Estimated by a model fitted to DFT

Compound, Symmetry, Case, Theory, Remark, Result
wurtzite AlN, P63mc, Mn substituting for Al in the first coordination shell of one Al atom in an interstitial position, ML-HSE06, -, binding energy (positive if they attract) (Mn_Al(-1) + Al_i(+3) → Mn_Al–Al_i(+2)) 3.21 eV
2H-MoS2, P63/mmc, nearest-neighbor pair of a Mn interstitial and P at a S site, ML-HSE06, shallow levels aren't counted, position of the +1/0 level above the VBM 1.19 eV
HfZrO4, Pc, "substitutional W on the Hf site adjacent to a single Ti atom replacing Hf, an ordered alloy", surrogate HSE06, shallow levels aren't counted, +3/+2 ionization level above the VBM 0.3 eV
θ-Al2O3, -, "complex of an indium atom occupying an aluminum site and an extra, interstitial carbon atom", ML-predicted HSE06, -, energy released by the reaction In_Al(0) + C_i(+3) → In_Al–C_i(+3) -0.01 eV